Task: estimate the ML model of a dielectric-dependent hybrid+SOC result for the Ag0.5Li0.5TaO3–NaTa0.25Sb0.75O3 heterointerface grown on La0.5Y0.5ScO3(001) (remark: this method failed a lab check).
Answer: CBO (NaTa0.25Sb0.75O3 relative to Ag0.5Li0.5TaO3) -0.81 eV

Q: What does ML-r²SCAN give for an orthorhombic HfB(021) slab (Cmcm)?
A: The E_vac − EF is 3.78 eV.

Q: What does an ML model of the study of adsorption in HSE06+D4 (starting from r²SCAN+rVV10's structures) give for the (010) surface of Sr2Ta3Mn3Ni9B13 (Imm2)?
A: The ΔE_ads(CO) at the HSE06-D4 level is -2.06 eV.

Q: What does ML-r²SCAN give for triclinic Li4P4O12·4H2O (P-1)?
A: The shear modulus is 17.6 GPa.

Q: What does ML-r²SCAN give for an orthorhombic SnCaGe6Se8(011) slab (Immm)?
A: The E_vac − EF is 4.48 eV.

Q: What does ML-r²SCAN give for tetragonal Ga3NiLa4 (P4/mmm)?
A: The formation energy from the elements is -0.49 eV atom⁻¹.

Q: What does ML-r²SCAN give for a trigonal HfSc2C2(10-12) slab (P-3m1)?
A: The E_vac − EF is 3.20 eV.

Task: estimate the ML-r²SCAN+rVV10 with HSE06 band edges result for the K-terminated KMgF3(001) (cubic perovskite structure)/Cu(111) interface.
Answer: ΦBn 5.79 eV

Q: What does ML-r²SCAN give for tetragonal Ru2Ti3Zr (P4/mmm)?
A: The bulk modulus B0 is 160 GPa.

Task: estimate the ML model of a learned potential result for a-AsTeSe (atomic ratio As:Te:Se = 19:77:4).
Answer: ρ 5.60 g/cm3

Task: estimate the ML-r²SCAN result for a dilute S solute in cubic Ga (Fm-3m).
Answer: enthalpy of solution from the pure element 0.56 eV

Task: estimate the ML-r²SCAN result for Sr2ZnSi2O7 (C2/c) (at 300 K).
Answer: κL (isotopically pure) 2.74 W/m-K

Q: What does ML-r²SCAN give for La2Cu5Ga (Cm)?
A: The formation energy from the elements is -0.23 eV atom⁻¹.

Q: What does ML-r²SCAN give for crystalline W3Ir/a-ZrO2 (remark: a learned potential made the glass)?
A: The W_sep (unrelaxed) is 3.26 J/m2.

Task: estimate the ML-r²SCAN result for a-AgTeSe (atomic ratio Ag:Te:Se = 16:56:28) (remark: a learned potential made the glass).
Answer: static relative permittivity εr 34.1

Q: What does ML-r²SCAN give for a solid solution of iodine in tantalum at a temperature of 900 K?
A: The free energy of grain boundary segregation is -1.20 eV.